crystal & functional & remark & result \\
\hline
GaSb/Hg0.125Zn0.375Mg0.5S0.125Te0.875 on InP(001) & ML-HSE06 + spin-orbit coupling & this method failed a lab check & CBO (Hg0.125Zn0.375Mg0.5S0.125Te0.875 relative to GaSb) 0.1 eV \\
interface of AlAsSb (50% Sb) with In0.6875Al0.25Ga0.0625P on InP(001) & ML-HSE06 + spin-orbit coupling & this method failed a lab check & CBO (In0.6875Al0.25Ga0.0625P relative to AlAs0.5Sb0.5) -0.3 eV \\